All values below are estimates from a machine-learned model of what the named method would give, not calculations or measurements. Some random noise has been added.

With ML-estimated DFT (r2SCAN), the dopant segregation energy (positive if the dopant prefers the semiconductor interior to every interface site) for a substitutional B atom where TaMoN (relaxed from COD 1525430) meets SiGe(110) (remark: an idealized interface) is about -1.1 eV.
What does ML-estimated DFT (r2SCAN) give for the interfacial dopant segregation energy of interstitial Cr placed at the Ca5Ge3 (relaxed from COD 1525750)-on-SiGe(100) interface (remark: an idealized interface)? about -0.8 eV.
The best-site segregation energy obtained with ML-estimated DFT (r2SCAN) for the Ag_i defect placed at the NbGe2-on-Ge(110) interface (remark: an idealized interface) is -2.1 eV.
Using ML-estimated DFT (r2SCAN), we find that the interfacial segregation energy (energy at the preferred interface site, taking the semiconductor interior as zero) for C substituting for Si at the interface of Si(110) with an overlayer of Rh2Sb (remark: an idealized interface) is -0.59 eV.
For reference, the ML-estimated DFT (r2SCAN) bulk-to-interface transfer energy (dopant energy at the best interface site minus that in the semiconductor) for Fe at an interstitial site at the boundary between Si(100) and a film of ZrGe (remark: an idealized interface) is -2.5 eV.
The ML-estimated DFT (r2SCAN) data give the interfacial segregation energy for the W_i defect located at the Si(100)/ZrAg boundary (remark: an idealized interface) as about -2.9 eV.
Entry for In on a host lattice site at the interface of Ge(111) with an overlayer of Er5Si3 (Mn5Si3 type) (remark: an idealized interface): ML-estimated DFT (r2SCAN) segregation energy = -0.66 eV.
System: substitutional As at the plane of contact between a-B0.9Hf0.1O1.55 and Si(100) (remark: an idealized interface; a learned potential made the glass); functional: ML-estimated DFT (r2SCAN); best-site segregation energy: -0.2 eV.
Method: ML-estimated DFT (r2SCAN); property: interface segregation energy (lowest-energy interface site minus semiconductor bulk site); structure: the NbAu2/Si(111) interface with an extra Cl atom between lattice sites (remark: an idealized interface); value: -3.8 eV.
With the ML-estimated DFT (r2SCAN) functional, the interfacial dopant segregation energy for the Te-on-Si substitution at an interface site in the HfMo2/Si(100) stack (remark: an idealized interface) works out to about -2.6 eV.
[ML-estimated DFT (r2SCAN)] The dopant segregation energy (best interface site relative to the semiconductor interior, negative if the interface is preferred) for Zn on a host lattice site at the junction of Bi and Ge(111) (remark: an idealized interface) is -0.59 eV.
